Estimates, from a fitted model

For each compound: ML-estimated enthalpy of formation [eV/atom]; ML-estimated maximum zone-centre phonon frequency [cm⁻¹]
Rb3CoICl4: -1.8, 266
GaHO: -1.2, 2442
EuAlCo2: -0.28, 332
TaNi2YO6: -2.6, 779
Zr(WS4)2: -0.76, 537
K2TiO3: -2.7, 791
V7Nb5: -0.05, 301
ZrBr4: -1.6, 287
Nd3CuGaS7 (space group P63): -1.8, 409
BaBe6Si7O21: -3.2, 1207
Sr3AsN: -1.1, 324
Mn4N0.4C0.4: -0.09, 744
Ba2F22Mg3Sn3: -3.4, 658
TbMg10Fe2Si2Ge6: -0.34, 359
Na0.98Ba0.02B5.67: -0.17, 1263
NaSmF4: -4.0, 405
Zr7P4O8 (space group P-1): -2.9, 593
Nb3Co: -0.09, 303
orthorhombic F3LiNi (space group Pnma): -2.6, 573
SiSnO4: -2.5, 1037
NaP2H5TiO6: -1.7, 2375
Pr2Cu(SeP3)4: -0.65, 474
HfCo3: -0.31, 243
ISn: -0.37, 111